These calculated values have been blurred a little, so none is exact

beta-gallium oxide in C2/m, Ge–Ge defect pair (Ge(Ga)–Ge(Ga)) / approximate HSE (remark: at or just beyond a band edge in HSE06) / (2+/0) defect level above the top of the valence band 4.25 eV